Read every value below as a machine-learned estimate of what the stated method would give, not as a calculation or measurement. Some random noise has been added.

Based on ML-estimated r2SCAN, the film-substrate work of separation (including relaxation, with the impurity remaining on the surface where it is more stable) for TiN(001) on rutile-type TiO2(100) with a sheet density of 2.5e14 F atoms per cm² between them (remark: not checked against measurements) is estimated at 0.76 J/m².
At the ML-estimated HSE06 level, the defect-pair binding energy (all species neutral, positive for attraction) for CdTe containing the Pd_i defect and one vanadium atom in an interstitial position as nearest neighbours is 1.1 eV.
Result for W(110)/δ-MoN-type MoN(10-11) with a sheet density of 3.5e14 N atoms per cm² between film and substrate (remark: not checked against measurements), ML-estimated r2SCAN level, separation energy per unit area (after relaxation, impurity kept on the side that minimizes the energy): about 3.34 J/m².
For an interface between Nb3In (relaxed from COD 1538629) and Si(111) containing the Ge_Si substitutional defect (remark: an idealized interface), we find the ML-estimated r2SCAN segregation energy per dopant atom to be 0.2 eV.
